Estimated by a model fitted to DFT

ML-predicted HSE06 hybrid DFT gives the Sr-F pair (Sr$_\text{La}$–F$_\text{i}$) in A-La$_{2}$O$_{3}$ a binding energy of the complex for neutral defects (> 0 is attractive) of 0.84 eV.